A fitted model's guesses

Calculations on CrAu14Sn (Amm2) with ML-DFT-PBEsol yield an electrical resistivity at 300 K of 15.9 μΩ-cm. Calculations on a Zn0.625Cd0.375Se/Si heterostructure grown on GaAs(110) with ML-HSE06 with spin–orbit coupling (remark: this method failed a lab check) yield a ΔEc (Si relative to Zn0.625Cd0.375Se) of -0.07 eV. With ML-DFT-r2SCAN, we obtain for Bi in dilute solid solution in body-centered cubic Ta an enthalpy of solution from the pure element of 0.73 eV. With ML-DFT-HSE06, we obtain for HoBiO4 (P21/c) an optical dielectric constant of 4.80. With ML-DFT-r2SCAN, we obtain for Tl2Ag2HgZn3As4O12 (C2, #5) (temperature: 300) an average lattice thermal conductivity κL at 300 K without isotope scattering (Boltzmann transport equation, r2SCAN) of 0.48 W/mK. Calculations on Na5SiO4 (Pmn21) (at 300 K) with ML-r2SCAN+U yield an isotope-pure lattice thermal conductivity (LTC) of 1.91 W/mK. Calculations on TiV2O4 (Fd-3m) with ML-PBEsol+U yield a static εr of 12.0. With ML-r2SCAN+rVV10, we obtain for BaCdPoO (P63mc, #186) an effective mass of electrons of 0.137 m0.